dizinc titanate (P4322), H_{i} defect | ML-DD-RSH-CAM (remark: further charges may be stable) | (0/+) level relative to the valence band maximum: 4.36 eV
C16H8Br2N2 (Cc), Vac_{H} defect | ML-HSE06 hybrid DFT (remark: further charges may be stable) | (0/+) level relative to the valence band maximum: 1.03 eV
MgZnSn2As4 (I-4), Cr_{Mg} defect | ML-r2SCAN+rVV10 with HSE06 band edges (remark: further charges may be stable) | (0/+) level relative to the valence band maximum: 0.36 eV
indium orthotantalate (P2/c), Cl_{O} defect | ML-r2SCAN with HSE06 band edges (remark: further charges may be stable) | (0/+) level relative to the valence band maximum: 4.61 eV
potassium iron disulfide (C2/c), Fe_{i} defect | ML-r2SCAN+rVV10 with HSE06 band edges (remark: further charges may be stable) | (0/+) level relative to the valence band maximum: 1.76 eV
BaZn(BO3)F (P-6), Cl_{O} defect | ML-r2SCAN with HSE06 band edges (remark: further charges may be stable) | (0/+) level relative to the valence band maximum: 4.72 eV
Ca5SeS4 (C2/m), Cl_{S} defect | ML-HSE06 hybrid DFT (remark: further charges may be stable) | (0/+) level relative to the valence band maximum: 3.22 eV
diarsenic pentoxide (P212121), S_{O} defect | ML-HSE06 hybrid DFT (remark: further charges may be stable) | (0/+) level relative to the valence band maximum: 1.20 eV